## CdMnPd6 (P4/mmm)
ML-r2SCAN meta-GGA results
predicted band-gap energy: 0.00 eV

## Ta6Pd5S17 (F-43m)
ML-r2SCAN meta-GGA results
unscreened plasma frequency: 1.12 eV

## solid solution of sulfur in copper at a temperature of 700 K
ML-r2SCAN meta-GGA results
Gibbs energy of GB segregation: -0.96 eV

## BeAlPSe (P2)
ML-G0W0 with spin-orbit coupling results
predicted band-gap energy: 3.23 eV

## In2Si(110) surface (Pnnm, #58)
ML-BEEF-vdW, on RPBE's structures results
H adsorption energy (BEEF-vdW): 0.14 eV

## Os3Ru on a HfO2 substrate
ML-r2SCAN meta-GGA results
remark: a learned potential made the glass
unrelaxed work of adhesion: 2.19 J/m^2

## a-SiO2/a-HfO2 interface with Rb–Zr oxide interlayer (cation ratio 75:25)
ML-r2SCAN meta-GGA results
remark: a learned potential made the glass; this method failed a lab check; the HfO2 is largely crystalline
V_t shift: -1.631 V

## InAg2Pt3Au2 (P-62m, #189)
ML-r2SCAN meta-GGA results
G-modulus: 40.5 GPa